# A fitted model's guesses

| Compound | Functional | Remark | Barrier height for holes going from In0.25Ga0.75As to In0.3125Al0.6875As [eV] |
|---|---|---|---|
| Ga0.75In0.25As/Al0.6875In0.3125As heterojunction (substrate: GaAs0.5625Sb0.4375(001)) | ML-HSE06 + SOC | this method failed a lab check | 0.39 |